Neural-network predictions for known or invented materials

## MgCoO2 (I-42d)
ML-r²SCAN+rVV10 results
formation energy: -2.1 eV atom⁻¹

## Nb5Ti2Se2 (C2/m)
ML-r²SCAN results
formation energy: -0.4 eV atom⁻¹

## Ca2NbN3 (C2/c)
ML-r²SCAN+rVV10 results
formation energy: -1.4 eV atom⁻¹

## MgTiN2 (C2/c)
ML-r²SCAN results
formation energy: -1.6 eV atom⁻¹